Surrogate-model predictions

Within surrogate HSE06, the first-neighbour pair formed by one Be atom in an interstitial position and B occupying one Si site in β-Si3N4 (P63/m) is found to have a binding energy when E_F lies at mid-gap of 2.41 eV.
Within ML-estimated HSE06, a complex of C on the O site and a Na atom occupying a Zr site in Hf0.5Zr0.5O2 in hafnia's polar orthorhombic form, with Hf and Zr in alternate (001) planes is found to have a binding energy (positive if they attract) (C_O(+2) + Na_Zr(-3) → C_O–Na_Zr(-1)) of 1.91 eV.
The F_O-I_O pair in bixbyite Y2O3 was studied in ML-HSE06, where its binding energy of the neutral pair equals 1.33 eV.
Within ML-estimated HSE06, a nearest-neighbor pair of an extra, interstitial copper atom and a chromium interstitial in α-quartz SiO2 (P3221) is found to have an energy released by the reaction Cr_i(+2) + Cu_i(+2) → Cr_i–Cu_i(+4) of -2.42 eV.
B substituting for Zr next to the V_Zr defect in monoclinic ZrO2 (P21/c) was studied in estimated HSE06, where its reaction energy gain for B_Zr(-1) + v_Zr(-4) → B_Zr–v_Zr(-5) equals 0.4 eV.
Boron replacing a germanium atom paired with magnesium on the germanium site in zinc-blende SiGe (F-43m) (an ordered alloy) was studied in surrogate HSE06, where its binding energy evaluated at mid-gap equals -0.38 eV.
The first-neighbour pair formed by Se at a site normally held by O and the Ti monovacancy in tetragonal SrTiO3 was studied in ML-estimated HSE06, where its pair binding energy (Se_O(0) + v_Ti(-4) → Se_O–v_Ti(-4)) equals 0.93 eV.
Interstitial Ni beside a Ge atom occupying a La site in hexagonal La2O3 was studied in surrogate HSE06, where its binding energy (positive if they attract) (Fermi level at mid-gap) equals 0.72 eV.
N on O's site next to Se on O's site in monoclinic HfO2 was studied in ML-estimated HSE06, where its binding energy (positive if they attract) (N_O(+1) + Se_O(+2) → N_O–Se_O(+3)) equals 2.03 eV.
One Cr atom in an interstitial position and the Zr_In substitutional defect on neighbouring sites in bixbyite In2O3 (Ia-3) was studied in ML-predicted HSE06, where its charge-neutral pair binding energy equals 0.13 eV.
Interstitial N next to interstitial O in diamond was studied in ML-predicted HSE06, where its binding energy (positive if they attract) (N_i(+1) + O_i(0) → N_i–O_i(+1)) equals 2.86 eV.
Within ML-predicted HSE06, Si on N's site next to interstitial F in wurtzite GaN is found to have a binding energy of the +6 complex of 3.41 eV.
A complex of Hf replacing an Al atom and a P atom occupying an Al site in w-AlN was studied in ML-HSE06, where its binding energy (positive if they attract) (between neutral defects) equals 1.35 eV.
The nearest-neighbour configuration of the S-on-Si substitution and Be at a site normally held by Si in beta-SiC was studied in ML-estimated HSE06, where its association energy for Be_Si(-2) + S_Si(+2) → Be_Si–S_Si(0) equals 2.08 eV.
Ga on the Zn sublattice with B at a site normally held by Ga as its nearest neighbour in crystalline InGaZnO4, with Ga and Zn ordered in rows was studied in ML-predicted HSE06, where its binding energy (Fermi level at mid-gap) equals 0.14 eV.
The V_Si-C_i pair in hafnon (HfSiO4) was studied in ML-estimated HSE06, where its binding energy for v_Si(0) + C_i(+2) → v_Si–C_i(+2) equals 6.75 eV.
A complex of the vacancy and a substitutional vanadium atom in diamond-cubic germanium was studied in ML-predicted HSE06, where its binding energy of the complex (neutral defects, positive = bound) equals 1.87 eV.
A complex of Ca substituting for Cu and a H atom at an interstitial site in cuprite Cu2O was studied in ML-estimated HSE06, where its fixed-charge binding energy for Ca_Cu(+1) + H_i(0) → Ca_Cu–H_i(+1) equals 0.29 eV.
A B_Ga substitution paired with a C_i interstitial in β-Ga2O3 (C2/m) was studied in ML-estimated HSE06, where its binding energy (positive if they attract) (Fermi level at mid-gap) equals 1.54 eV.
Within ML-HSE06, W on Be's site next to interstitial K in wurtzite BeO (P63mc) is found to have a binding energy in the neutral charge state of 2.61 eV.
Within ML-predicted HSE06, a complex of Zr at a Si site and the Si vacancy in silicon is found to have a pair binding energy at total charge -2 of 1.94 eV.
A nearest-neighbor pair of Mg on the B site and Lu at a B site in h-BN (P63/mmc) was studied in ML-HSE06, where its binding energy (attraction positive) for Lu_B(0) + Mg_B(+1) → Lu_B–Mg_B(+1) equals 1.83 eV.
Within ML-estimated HSE06, B on W's site next to La on W's site in 2H-WS2 (P63/mmc) is found to have a binding energy (positive if they attract) (Fermi level at mid-gap) of 0.98 eV.
The As_Al-F_i complex in θ-Al2O3 was studied in ML-estimated HSE06, where its binding energy for As_Al(-2) + F_i(-1) → As_Al–F_i(-3) equals -0.52 eV.